# Output of a DFT surrogate for possibly hypothetical materials

Crystal & Functional & Remark & Estimated E_Tauc [eV] \\
\hline
amorphous 61.9Al2O3–15Nb2O5–23HfO2 (mol%) & ML-r2SCAN with HSE06's shift & a learned potential made the glass; this method failed a lab check & 4.46 \\
a-Si0.35Al0.34Zr0.18Hf0.13O0.732N0.732 & ML-r2SCAN with HSE06's shift & a learned potential made the glass; this method failed a lab check & 3.74 \\
amorphous 90SiO2–10MgO (mol%) & ML-r2SCAN with HSE06's shift & a learned potential made the glass; this method failed a lab check & 7.20 \\
amorphous 52.7Ta2O5–35.1SiO2–12.2TiO2 (mol%) & ML-r2SCAN with HSE06's shift & a learned potential made the glass; this method failed a lab check & 4.67 \\
a-Sb23Ge11Te66 & ML-r2SCAN with HSE06's shift & a learned potential made the glass; this method failed a lab check & 0.57 \\
amorphous 68.1SiO2–23.8ZrO2–8.1Al2O3 (mol%) & ML-r2SCAN with HSE06's shift & a learned potential made the glass; this method failed a lab check & 5.84 \\
a-Si0.81La0.19O1.739N0.111 & ML-r2SCAN with HSE06's shift & a learned potential made the glass; this method failed a lab check & 6.07 \\
a-Ti12Sb43Te45 & ML-r2SCAN with HSE06's shift & a learned potential made the glass; this method failed a lab check & 0.68 \\
amorphous 79.5SiO2–20.5Bi2O3 (mol%) & ML-r2SCAN with HSE06's shift & a learned potential made the glass; this method failed a lab check & 4.44 \\
amorphous Sn30Mg14Te48P8 & ML-r2SCAN with HSE06's shift & a learned potential made the glass; this method failed a lab check & 0.76 \\
amorphous 64.8TiO2–11.7Al2O3–23.5SiO2 (mol%) & ML-r2SCAN with HSE06's shift & a learned potential made the glass; this method failed a lab check & 4.23 \\
amorphous Ga63Sr37 oxide & ML-r2SCAN with HSE06's shift & a learned potential made the glass; this method failed a lab check & 3.78 \\
a-Sb13Te17Se70 & ML-r2SCAN with HSE06's shift & a learned potential made the glass; this method failed a lab check & 1.01 \\
amorphous 53.2HfO2–15.6La2O3–31.2SiO2 (mol%) & ML-r2SCAN with HSE06's shift & a learned potential made the glass; this method failed a lab check & 5.83 \\
amorphous 58.4ZrO2–29.2SiO2–12.4Ga2O3 (mol%) & ML-r2SCAN with HSE06's shift & a learned potential made the glass; this method failed a lab check & 5.35 \\
amorphous In21Si9Te70 & ML-r2SCAN with HSE06's shift & a learned potential made the glass; this method failed a lab check & 0.89 \\